A fitted model's guesses for materials that may not exist (not calculations)

When Bi5CsS8 (C2/m, no. 12) is calculated with ML-r²SCAN (remark: without LO-TO splitting), the ω_max(Γ) is 301 cm^-1. We ran ML-r2SCAN+rVV10 with HSE06 band edges on P63/mmc MnAs(10-10) on Fm-3m SrO(100) (remark: this method failed a lab check) and found that its n-type SBH is 3.67 eV. We ran ML-GGA-PBEsol on a (100)-oriented Ca7In3N2 surface (Cmmm, no. 65) and found that its surface energy is 0.72 J/m^2. We ran ML-HSE on a (211)-oriented CoCrFeO4 surface (Imma, no. 74) (from the bulk band edges) and found that its valence band maximum below the vacuum level is 6.13 eV. When Co2In2MnO12V (P-1, no. 2) is calculated with ML-HSE, the optical permittivity ε_opt is 6.54. When N on O's site in Y2Si2O7 (C2/m) is calculated with ML-HSE (remark: further charges may be stable), the (+/0) thermodynamic transition level above the valence band edge is 1.45 eV. When Ge2O6Pu (C2/m, no. 12) is calculated with ML-r²SCAN, the electron band mass is 9.2 m₀. We ran ML-r2SCAN+rVV10 on Sb2As3Se9 (P21/c) and found that its effective mass of holes is 1.56 m₀. When a (100)-oriented BaS3Si surface (P21/c, no. 14) is calculated with ML-r2SCAN+rVV10, the surface energy is 0.41 J/m^2. We ran ML-r²SCAN on amorphous Si46Al27Y27 oxide (remark: a learned potential made the glass) and found that its dielectric constant κ (static) is 8.5. We ran ML-r²SCAN on silver containing dissolved strontium at 850 kelvin and found that its ΔG_seg (bulk → GB) is -0.84 eV. When AgS6ScSnZn2 (P4/mbm, no. 127) is calculated with ML-HSE, the optical permittivity ε_opt is 6.01.